a-SbSeS (atomic ratio Sb:Se:S = 30:33:37); ML-r2SCAN with HSE06's shift (remark: a learned potential made the glass; this method failed a lab check); estimated Tauc gap: 1.39 eV
Al<sub>3</sub>ZnFe<sub>3</sub>Rh<sub>2</sub> (Pmmn, #59); ML-r²SCAN; electrical resistivity at 300 K: 29.8 μΩ·cm